Machine-learning estimates for real and hypothetical materials (not calculations)

- Cmcm SrSn(010) on P2/c Lu2WO6(001): ML-r2SCAN+rVV10 with HSE06 band edges (remark: this method failed a lab check) electron barrier 0.48 eV
- P4/mmm NbIr(101) on R-3c Ga2O3(0001): ML-r2SCAN+rVV10 with HSE06 band edges (remark: this method failed a lab check) electron barrier 0.90 eV
- β-W(100)/monoclinic AsS2(100) contact: ML-r2SCAN+rVV10 with HSE06 band edges (remark: this method failed a lab check) electron barrier 1.05 eV
- Fm-3m CoSi2(110) on I-42d AgInSe2(110): ML-r2SCAN+rVV10 with HSE06 band edges (remark: this method failed a lab check) electron barrier -0.24 eV
- P42/mnm CrO2(100) on R-3 MgPSe3(0001): ML-r2SCAN+rVV10 with HSE06 band edges (remark: this method failed a lab check) electron barrier 2.50 eV
- hexagonal Zr5Si3(0001)/hexagonal InN(0001)A contact: ML-r2SCAN+rVV10 with HSE06 band edges (remark: this method failed a lab check) electron barrier -0.76 eV
- C15 MgCu2(100)/trigonal Hf2N2S(0001) contact, fit 2: ML-r2SCAN+rVV10 with HSE06 band edges (remark: this method failed a lab check) electron barrier -0.03 eV
- I41/amd Sn(100) on R-3m NaLuS2(10-14): ML-r2SCAN+rVV10 with HSE06 band edges (remark: this method failed a lab check) electron barrier 1.21 eV
- B2 ErMg(100)/grossite CaAl4O7(100) contact: ML-r2SCAN+rVV10 with HSE06 band edges (remark: this method failed a lab check; 4f levels left out) electron barrier 0.60 eV
- fcc Pt(100)/rhombohedral BaTiO3(11-20) contact: ML-r2SCAN+rVV10 with HSE06 band edges (remark: this method failed a lab check) electron barrier 0.73 eV
- rutile RuO2(101)/6H SiC(10-10) contact: ML-r2SCAN+rVV10 with HSE06 band edges (remark: this method failed a lab check) electron barrier 1.84 eV
- Immm Nb3B4(001) on P212121 BeO2H2(001): ML-r2SCAN+rVV10 with HSE06 band edges (remark: this method failed a lab check) electron barrier 2.00 eV
- Im-3m K(110) on I41/amd GdVO4(100): ML-r2SCAN+rVV10 with HSE06 band edges (remark: this method failed a lab check; 4f levels left out) electron barrier 0.33 eV
- Fddd TiSi2(111) on Fm-3m SrO(100), fit 2: ML-r2SCAN+rVV10 with HSE06 band edges (remark: this method failed a lab check) electron barrier 1.66 eV
- bcc Ta(110)/tetragonal InGaSb2(100) [zincblende (110)] contact: ML-r2SCAN+rVV10 with HSE06 band edges (remark: this method failed a lab check) electron barrier -0.17 eV
- fcc Pd(111)/tetragonal HgCdTe2(100) [zincblende (110)] contact: ML-r2SCAN+rVV10 with HSE06 band edges (remark: this method failed a lab check) electron barrier -0.31 eV